# Neural-network predictions for possibly hypothetical materials

- Cd3Zr5 (100) (space group Immm, #71): ML-DFT-r2SCAN surface formation energy 1.56 J m⁻²
- Mg6Fe7Ir8Rh8 (space group Pmmn), (100) surface: ML-DFT-r2SCAN surface formation energy 2.01 J m⁻²
- Mo3Mg3N (space group Fd-3m), (111) surface: ML-DFT-PBEsol surface formation energy 1.51 J m⁻²
- Pt2MgAs2 (110) (space group P2_1/c, #14): ML-r2SCAN+rVV10 surface formation energy 0.95 J m⁻²
- CrTa8Hf7B16 (1-31) (space group P-1, #2): ML-DFT-r2SCAN surface formation energy 3.17 J m⁻²
- NbTiSb (001) (space group Pnma, #62): ML-r2SCAN+rVV10 surface formation energy 1.77 J m⁻²
- NiCa2As2 (10-10) (space group P6_3mc, #186): ML-DFT-r2SCAN surface formation energy 0.89 J m⁻²
- rubidium fluoride (RbF) (space group Fm-3m, #225), (100) facet: ML-DFT-r2SCAN surface formation energy 0.20 J m⁻²
- ordered Ga0.5Al0.5As (010) (space group Pmc2_1, #26): ML-r2SCAN+rVV10 surface formation energy 0.74 J m⁻²
- Al2MgLa3 (100) (space group P4/mmm, #123): ML-DFT-r2SCAN surface formation energy 1.05 J m⁻²
- Ta2CuMnO6 (110) (space group C2/m, #12): ML-DFT-r2SCAN surface formation energy 0.74 J m⁻²
- Th2LiN3 (0001) (space group P-3m1, #164): ML-DFT-r2SCAN surface formation energy 0.59 J m⁻²
- Sn4Ca3O12 (100) (space group Im-3m, #229): ML-DFT-r2SCAN surface formation energy 0.95 J m⁻²
- Bi2SbSe5 (001) (space group P2/m, #10): ML-r2SCAN+rVV10 surface formation energy 0.18 J m⁻²
- RhCrZnO4 (001) (space group P4_122, #91): ML-r2SCAN+U surface formation energy 1.78 J m⁻²
- MoTi3N4 (100) (space group Pmma, #51): ML-DFT-r2SCAN surface formation energy 1.59 J m⁻²